Surrogate-model predictions

SiO2 (P3221), N migration by the interstitial mechanism, α-quartz, charge +3 by ML-estimated r2SCAN meta-GGA => migration barrier 1.28 eV
silicon, (Mn_i–In_Si) defect complex by ML-HSE06 hybrid DFT => Eb (Fermi energy at the conduction band edge, energy cost of separating the pair) 0.53 eV